Calculated results with some random noise added

formula  symmetry  case  functional  remark  result
orthorhombic HfO2  Pca21  O-site C  approximate hybrid DFT (HSE06)  -  (+/−) level relative to the valence band maximum 3.33 eV
4H-SiC  -  Si-site vanadium paired with the H interstitial  approximate hybrid DFT (HSE06)  -  (0/−) level relative to the valence band maximum 2.4 eV
wurtzite AlN  -  Ca–Si complex (Ca_Al–Si_Al)  approximate hybrid DFT (HSE06)  at or just beyond a band edge in HSE06  (0/2−) level relative to the valence band maximum 5.61 eV
alpha-Al2O3  R-3c  C on Al's site next to Hf on Al's site  approximate hybrid DFT (HSE06)  C_Al–Hf_Al(-3) has rearranged away from the named sites; the host may rearrange around C_Al–Hf_Al(-3); C_Al–Hf_Al(-4) can rearrange into a lower defect; C_Al–Hf_Al(-4) has rearranged away from the named sites; the host may rearrange around C_Al–Hf_Al(-4); C_Al–Hf_Al(-4) may not be converged  (3−/4−) level relative to the valence band maximum 6.22 eV
HfZrO4  Pc  Al on Hf's site next to Si on Hf's site, an ordered alloy  approximate hybrid DFT (HSE06)  the host may rearrange around Al_Hf–Si_Hf(+1)  (+/0) level relative to the valence band maximum 0.94 eV
alpha-quartz SiO2  -  Mg–N complex (Mg_Si–N_O)  approximate hybrid DFT (HSE06)  Mg_Si–N_O can rearrange into a lower defect  (2+/+) level relative to the valence band maximum 1.6 eV
c-Si  -  Au–Se complex (Au_Si–Se_Si)  approximate hybrid DFT (HSE06)  -  Eb (p-type limit, EF = Ev, energy cost of separating the pair) 1.01 eV